Surrogate-model predictions

Fm-3m TiC(100) on Pnma IrSi(010)
functional: ML-predicted r2SCAN+rVV10
interface separation energy: 2.63 J/m²

Ti<sub>2</sub>O(01-11) [P-3m1] on top of AlAs(100) [F-43m]
functional: ML-predicted r2SCAN+rVV10
remark: this method failed a lab check: work of separation
interface separation energy: 2.18 J/m²

P6/mmm HfB2(0001) on R-3c LaAlO3(10-14)
functional: ML-predicted r2SCAN+rVV10
remark: this method failed a lab check: work of separation
interface separation energy: 2.37 J/m²

AlTi<sub>4</sub>N<sub>3</sub>(0001) [P6<sub>3</sub>/mmc] on top of YMg(111) [Pm-3m]
functional: ML-predicted r2SCAN+rVV10
interface separation energy: 2.51 J/m²

HfSi(210) [Pnma] on top of Zn<sub>2</sub>PN<sub>3</sub>(100) [Cmc2<sub>1</sub>]
functional: ML-predicted r2SCAN+rVV10
remark: this method failed a lab check: work of separation
interface separation energy: 2 J/m²

I4/mcm CuAl2(211) on Pm-3m YMg(100)
functional: ML-predicted r2SCAN+rVV10
interface separation energy: 2.72 J/m²

Fm-3m Rb2PtCl6(111) on Pbam Pb3O4(110)
functional: ML-predicted r2SCAN+rVV10
interface separation energy: 0.32 J/m²

HfB<sub>2</sub>(0001) [P6/mmm] on top of NiCl<sub>2</sub>(0001) [R-3m]
functional: ML-predicted r2SCAN+rVV10
remark: this method failed a lab check: work of separation
interface separation energy: 0.57 J/m²

MnP-structured NiGe(210) with an Au(001) overlayer
functional: ML-predicted r2SCAN+rVV10
remark: this method has passed no lab check, and failed one on pairs that react
work of interfacial separation per unit area: 2.21 J/m²

Ta<sub>2</sub>B(101) [I4/mcm] on top of CoGe(001) [C2/m]
functional: ML-predicted r2SCAN+rVV10
interface separation energy: 4.9 J/m²

Al-terminated γ-LiAlO2-structured LiAlO<sub>2</sub>(101) with a Pb(001) overlayer
functional: ML-predicted r2SCAN+rVV10
remark: this method failed a lab check: a work of adhesion's change between two substrates
work of interfacial separation per unit area: 0.56 J/m²

I4/mmm TiGa3(101) on P42/mnm ZnF2(100)
functional: ML-predicted r2SCAN+rVV10
remark: this method failed a lab check: work of separation
interface separation energy: 1.27 J/m²